Surrogate-model predictions

When the hexagonal strontium(0001)/hexagonal close-packed osmium(0001) interface is calculated with ML-predicted r2SCAN+rVV10, the work of separation is 2.6 J/m². We ran ML-predicted r2SCAN+rVV10 on the cubic ScPd3(100)/cubic LaRu2(100) interface and found that its work of separation is 3.36 J/m². When chromium(110)/sodium chloride (110) is calculated with ML-predicted r2SCAN+rVV10 (remark: this method failed a lab check: a work of adhesion's change between two substrates), the work of separation is 0.73 J/m². When Fm-3m ScS(100) on P21/c ZnAs2(100) is calculated with ML-predicted r2SCAN+rVV10 (remark: this method failed a lab check: work of separation), the work of separation is 0.46 J/m². We ran ML-predicted r2SCAN+rVV10 on the monoclinic Nb2Se(100)/trigonal CaCd2Sb2(01-11) interface (remark: this method failed a lab check: work of separation) and found that its work of separation is 0.9 J/m². We ran ML-predicted r2SCAN+rVV10 on Mo(110) on Si-ended Ti3SiC2(0001) (312 MAX structure) (remark: this method has passed no lab check, and failed one on pairs that react) and found that its work of separation is 4.69 J/m². We ran ML-predicted r2SCAN+rVV10 on the cubic vanadium nitride (100)/orthorhombic aluminum tantalate (010) interface (remark: this method failed a lab check: work of separation) and found that its work of separation is 1.15 J/m². When the orthorhombic Hf3AlN(010)/cubic copper tantalum selenide (110) interface is calculated with ML-predicted r2SCAN+rVV10 (remark: this method failed a lab check: work of separation), the work of separation is 2.59 J/m². When the tetragonal barium triselenide (100)/NaCl-type lithium iodide (110) interface is calculated with ML-predicted r2SCAN+rVV10, the work of separation is 0.36 J/m². When the face-centered cubic actinium(100)/orthorhombic silicon diselenide (010) interface is calculated with ML-predicted r2SCAN+rVV10 (remark: this method failed a lab check: work of separation), the work of separation is 1.22 J/m². When R-3m TlBiTe2(0001) on R-3c Al2O3(0001) is calculated with ML-predicted r2SCAN+rVV10, the work of separation is 0.68 J/m². When lithium(110)/hafnium germanate (001) is calculated with ML-predicted r2SCAN+rVV10 (remark: this method failed a lab check: a work of adhesion's change between two substrates), the work of separation is 2.56 J/m². We ran ML-predicted r2SCAN+rVV10 on the orthorhombic barium iodide (100)/tetragonal Na2HgO2(001) interface and found that its work of separation is 0.18 J/m². When the cubic lanthanum(110)/tetragonal dizirconium silicide (101) interface is calculated with ML-predicted r2SCAN+rVV10, the work of separation is 2.56 J/m². When lanthanum(111)/hafnium germanate (112) is calculated with ML-predicted r2SCAN+rVV10 (remark: this method failed a lab check: a work of adhesion's change between two substrates), the work of separation is 2.84 J/m². We ran ML-predicted r2SCAN+rVV10 on the tetragonal titanium aluminide (001)/sodalite-type tetracalcium trialuminate (100) interface (remark: this method failed a lab check: work of separation) and found that its work of separation is 2.01 J/m². We ran ML-predicted r2SCAN+rVV10 on the anti-ThCr2Si2-type Gd2BiO2(103)/tetragonal TiAlN2(001) [rock salt (100)] interface and found that its work of separation is 1.46 J/m². When the tetragonal dimolybdenum boride (211)/tetragonal bismuth oxybromide (001) interface is calculated with ML-predicted r2SCAN+rVV10 (remark: this method failed a lab check: work of separation), the work of separation is 0.66 J/m². We ran ML-predicted r2SCAN+rVV10 on P-6m2 MoP(10-11) on Pm-3m ThTe(110) and found that its work of separation is 2.65 J/m². When the tetragonal Mn2Au(001)/orthorhombic Pd3Te2(110) interface is calculated with ML-predicted r2SCAN+rVV10, the work of separation is 2.77 J/m². When I41/amd Mo2N(001) on Fm-3m AgCl(100) is calculated with ML-predicted r2SCAN+rVV10 (remark: this method failed a lab check: work of separation), the work of separation is 1.64 J/m². We ran ML-predicted r2SCAN+rVV10 on the monoclinic Hf2Te(001)/CrB-type tantalum monoboride (001) interface and found that its work of separation is 2.28 J/m². When the CsCl-type ErMg(111)/tetragonal copper aluminum diselenide (101) interface is calculated with ML-predicted r2SCAN+rVV10 (remark: this method failed a lab check: work of separation), the work of separation is 2.32 J/m². When the cubic germanium(100)/hexagonal manganese telluride (10-12) interface is calculated with ML-predicted r2SCAN+rVV10, the work of separation is 1.11 J/m².